Surrogate-model predictions

We ran ML-r2SCAN+rVV10 on 1T'-MoTe₂ (001) with a tetragonal WSi₂ (101) overlayer and found that its work of separation W_sep is 0.63 J m-2.